Estimates, from a fitted model

For each compound: ML-estimated bulk modulus [GPa]; ML-estimated formation enthalpy [eV/atom]; ML-estimated Debye θ [K]; ML-estimated atomic volume Ω [Å³ per atom]
Mo3Pt2O 318 -0.59 360 13.88
V2Co1.01Al19.19 101 -0.18 500 15.80
Sb4H4BrNO6 29.1 -1.0 220 14.57
Li3In3Sb4 35.2 -0.35 210 26.3
Cs3NaCdBAs3 17.4 -0.46 140 33.1
NdHgTeCl9 17.9 -1.3 150 29.1
Nb3Cu7 169 -0.03 380 13.51
FePRu 221 -0.49 440 11.90
TbGa4 75 -0.47 280 19.10
Bi1.62Sb0.38Te3 37.4 -0.15 160 33.3
hexagonal Al9Fe2Ni (space group #191) 117 -0.31 530 14.39
FeAs3 116 -0.21 410 16.82
Na3O4 38.4 -1.2 410 13.03
Sr3Mn3Al2Si6O21 98 -3.1 490 13.38
Cs2Tb4O7 88 -3.3 290 17.68
BiS2O2 51 -0.9 230 17.41